Estimated by a model fitted to DFT

{"compound": "Im-3m Cr(100) on F-43m YNiBi(100)", "method": "ML-r²SCAN+rVV10", "remark": "this method failed a lab check: work of separation", "W_sep [J m⁻²]": 2.04}
{"compound": "P42/mnm MoO2(100) on P63/mmc Ru(10-10)", "method": "ML-r²SCAN+rVV10", "W_sep [J m⁻²]": 1.93}
{"compound": "ruthenium dioxide (110) (P4_2/mnm)/silver subfluoride (01-11) (P-3m1)", "method": "ML-r²SCAN+rVV10", "W_sep [J m⁻²]": 1.79}
{"compound": "niobium gallium carbide (0001) (P6_3/mmc)/dititanium nitride (110) (P4_2/mnm)", "method": "ML-r²SCAN+rVV10", "W_sep [J m⁻²]": 4.16}
{"compound": "MgAu(110) (Pm-3m)/La10Si8O3(10-10) (P6/mmm)", "method": "ML-r²SCAN+rVV10", "W_sep [J m⁻²]": 1.7}
{"compound": "pentaniobium trisilicide (110) (I4/mcm)/germanium dioxide (10-11) (P3_121)", "method": "ML-r²SCAN+rVV10", "remark": "this method failed a lab check: work of separation", "W_sep [J m⁻²]": 3.45}
{"compound": "ruthenium diboride (100) (Pmmn)/yttrium tetraboride (100) (P4/mbm)", "method": "ML-r²SCAN+rVV10", "W_sep [J m⁻²]": 2.67}
{"compound": "gallium oxide (01-12) (R-3c)/boron nitride (100) (F-43m)", "method": "ML-r²SCAN+rVV10", "W_sep [J m⁻²]": 3.93}